Output of a DFT surrogate for known or invented materials (not first-principles results)

[ML-BEEF-vdW, on RPBE's structures] TaTiN(001) surface (P4/nmm, no. 129): adsorption energy of OH by BEEF-vdW = -0.79 eV
[ML-HSE06 with spin–orbit coupling] Al0.6875Ga0.3125As0.6875P0.3125/Al0.25Ga0.75As on GaAs(110) (remark: this method failed a lab check): hole barrier from the first layer into the second = -0.36 eV
[ML-r2SCAN+U] Rh7Mn9Li7O32 (R3m, no. 160): shear modulus = 67 GPa
[ML-r2SCAN+rVV10 with HSE06 band edges] P-3m1 CaMg2As2(0001)/P4_2/mnm SnO2(100) heterojunction: valence offset (film less substrate) = 3.29 eV